{"formula": "SrLa2O4", "sg": "Pnma", "xc": "ML-r2SCANh", "remark": "without LO-TO splitting", "ω_max(Γ) [cm-1]": 565}
{"formula": "Ba2WRuN6", "sg": "Fm-3m", "xc": "ML-r2SCAN meta-GGA", "remark": "without LO-TO splitting", "ω_max(Γ) [cm-1]": 895}
{"formula": "double perovskite Ba2ErO6Sb", "xc": "ML-r2SCAN meta-GGA", "remark": "without LO-TO splitting", "ω_max(Γ) [cm-1]": 773}
{"formula": "triclinic CoO6Sr2Te", "sg": "P-1", "xc": "ML-r2SCAN+U", "remark": "without LO-TO splitting", "ω_max(Γ) [cm-1]": 746}
{"formula": "triclinic Ag3F12Tl", "sg": "P-1", "xc": "ML-PBEsol+U", "remark": "without LO-TO splitting", "ω_max(Γ) [cm-1]": 619}
{"formula": "monoclinic LaNbO4", "sg": "P2/c", "xc": "ML-HSE06 hybrid DFT", "remark": "without LO-TO splitting", "ω_max(Γ) [cm-1]": 807}
{"formula": "B2P2O7F2", "sg": "P1", "xc": "ML-r2SCAN meta-GGA", "remark": "without LO-TO splitting", "ω_max(Γ) [cm-1]": 1272}
{"formula": "tetragonal KMg4Sb3", "sg": "P4/mmm", "xc": "ML-r2SCAN+rVV10", "remark": "without LO-TO splitting", "ω_max(Γ) [cm-1]": 283}
{"formula": "monoclinic CaInLaO4", "sg": "P21/c", "xc": "ML-r2SCAN meta-GGA", "remark": "without LO-TO splitting", "ω_max(Γ) [cm-1]": 616}
{"formula": "monoclinic Cr5Se8Sr", "sg": "Pm", "xc": "ML-r2SCAN meta-GGA", "remark": "without LO-TO splitting", "ω_max(Γ) [cm-1]": 293}
{"formula": "cubic BrCs", "sg": "Pm-3m", "xc": "ML-r2SCAN+rVV10", "remark": "without LO-TO splitting", "ω_max(Γ) [cm-1]": 105}
{"formula": "rhombohedral BeCuGaSe3", "sg": "R-3m", "xc": "ML-r2SCAN+rVV10", "remark": "without LO-TO splitting", "ω_max(Γ) [cm-1]": 547}
{"formula": "orthorhombic Ba2O8Sb4Y", "sg": "Cmmm", "xc": "ML-r2SCAN meta-GGA", "remark": "without LO-TO splitting", "ω_max(Γ) [cm-1]": 679}
{"formula": "tetragonal Cr2KO8Y", "sg": "I-4", "xc": "ML-r2SCAN meta-GGA", "remark": "without LO-TO splitting", "ω_max(Γ) [cm-1]": 949}
{"formula": "tetragonal LiO4Re", "sg": "I41cd", "xc": "ML-r2SCAN meta-GGA", "remark": "without LO-TO splitting", "ω_max(Γ) [cm-1]": 1011}
{"formula": "(C2H10N2)(C4H2O4)", "sg": "P-1", "xc": "ML-r2SCAN meta-GGA", "remark": "without LO-TO splitting", "ω_max(Γ) [cm-1]": 3399}
{"formula": "triclinic CaHN", "sg": "P1", "xc": "ML-r2SCAN meta-GGA", "remark": "without LO-TO splitting", "ω_max(Γ) [cm-1]": 3411}
{"formula": "rhombohedral Ba3BiInO24W6", "sg": "R-3", "xc": "ML-r2SCAN meta-GGA", "remark": "without LO-TO splitting", "ω_max(Γ) [cm-1]": 961}
{"formula": "orthorhombic Dy2OSe2", "sg": "Pnma", "xc": "ML-r2SCAN meta-GGA", "remark": "without LO-TO splitting", "ω_max(Γ) [cm-1]": 540}
{"formula": "tetragonal AlErNa2O4", "sg": "I-4", "xc": "ML-PBE0", "remark": "without LO-TO splitting", "ω_max(Γ) [cm-1]": 788}
{"formula": "La2O2Te", "sg": "P-3m1", "xc": "ML-r2SCAN meta-GGA", "remark": "without LO-TO splitting", "ω_max(Γ) [cm-1]": 380}
{"formula": "monoclinic MnO2Rb", "sg": "C2/m", "xc": "ML-r2SCAN meta-GGA", "remark": "without LO-TO splitting", "ω_max(Γ) [cm-1]": 630}
{"formula": "triclinic O10Se2V2Zn", "sg": "P-1", "xc": "ML-r2SCAN meta-GGA", "remark": "without LO-TO splitting", "ω_max(Γ) [cm-1]": 946}
{"formula": "monoclinic FRe3Se4", "sg": "C2/m", "xc": "ML-r2SCAN meta-GGA", "remark": "without LO-TO splitting", "ω_max(Γ) [cm-1]": 392}
{"formula": "monoclinic BiCrO3", "xc": "ML-r2SCAN+U", "remark": "without LO-TO splitting", "ω_max(Γ) [cm-1]": 684}
{"formula": "tetragonal CuGd4H6O12Ra2", "sg": "I4mm", "xc": "ML-r2SCAN+U", "remark": "without LO-TO splitting", "ω_max(Γ) [cm-1]": 3535}
{"formula": "orthorhombic BaCo2O4", "sg": "Pnma", "xc": "ML-DFT (PBEsol)", "remark": "without LO-TO splitting", "ω_max(Γ) [cm-1]": 634}
{"formula": "cubic B3C3Nd", "sg": "Pm-3n", "xc": "ML-r2SCAN meta-GGA", "remark": "without LO-TO splitting", "ω_max(Γ) [cm-1]": 1230}
{"formula": "monoclinic As16Fe3RhRuY", "sg": "C2/m", "xc": "ML-HSEsol", "remark": "without LO-TO splitting", "ω_max(Γ) [cm-1]": 344}
{"formula": "trigonal F2Sr2Te", "sg": "P-3m1", "xc": "ML-r2SCAN meta-GGA", "remark": "without LO-TO splitting", "ω_max(Γ) [cm-1]": 259}
{"formula": "monoclinic AsBCaO5", "sg": "P21/c", "xc": "ML-r2SCAN meta-GGA", "remark": "without LO-TO splitting", "ω_max(Γ) [cm-1]": 1138}
{"formula": "monoclinic In2N4SiZn", "sg": "P21", "xc": "ML-r2SCAN meta-GGA", "remark": "without LO-TO splitting", "ω_max(Γ) [cm-1]": 806}